Estimates, from a fitted model

Columns: ML-estimated band gap [electron-volts]; ML-estimated bulk modulus B [GPa]; ML-estimated enthalpy of formation [eV/atom]
K2In3AgTe6 1.3, 20.4, -0.63
Tl0.8In0.86Sn0.14Se2 1.8, 24.4, -0.55
MgAg2Zr4S3.8Se0.2N4 2.0, 113, -1.43
ZnSc2S1.01Se2.99 1.5, 72, -1.66
Ag0.8Na0.2CaBe2B2O6F 4.8, 99, -2.79
Sr0.05Co0.95F2 (P4_2/mnm) 5.5, 101, -2.42
HoMg2ScTe5 1.2, 38.9, -1.31
Na2CdSiS4 3.3, 36.2, -1.10